However they are worded, all statements below give machine-learned estimates of the named method's results, not calculations or measurements. Some random noise has been added.

The interfacial work of separation (both surfaces relaxed, impurity retained by the one that binds it more strongly) obtained with estimated r2SCAN+rVV10 for the iridium(111)/palladium silicide (0001) (Fe2P type) interface with sulfur impurities at 1.3e15 cm⁻² (remark: this method has passed no lab check, and failed one on pairs that react) is about 1.68 J/m^2.
The estimated HSE06 hybrid DFT prediction for the pairing energy (neutral defects, energy cost of separating the pair) of the gold-barium pair (Au_{Ga}–Ba_{Ga}) in zinc-blende GaAs (F-43m, no. 216) is 0.7 eV.
With exchange and correlation described by estimated HSE06 hybrid DFT, the pair binding energy for neutral pair from neutral constituents (positive = bound) for the Be–Te complex (Be_Zn–Te_O) in indium gallium zinc oxide (InGaZnO4) (P2/m, ordered alloy) is 0.9 eV.
The work of separation after relaxation that estimated r2SCAN meta-GGA assigns to a film of titanium aluminide (101) on nickel disilicide (111) (fluorite type) with 9.0 atoms of boron per square nanometre at the interface (remark: not checked against measurements) is about 2.3 J/m^2.
Within the estimated r2SCAN meta-GGA approximation, the relaxed work of separation for tungsten(110) on tungsten dioxide (111) (tugarinovite type) with sulfur at a coverage of 2/3 ML where the two meet (remark: not checked against measurements) takes the value 0.19 J/m^2.
If estimated r2SCAN+rVV10 is used for the interface between palladium(001) and zirconia(-111) (baddeleyite structure) containing 13.5 atoms/nm² of manganese (remark: this method failed a lab check: a work of adhesion's change between two substrates), the resulting interfacial work of separation is 2.21 J/m^2.
